A fitted model's guesses for possibly hypothetical materials.

We ran ML-r2SCAN+rVV10 with HSE06 band edges on Pd (001)/orthorhombic perovskite-structured SrHfO3 (001) and found that its n-type barrier height is 2.69 eV.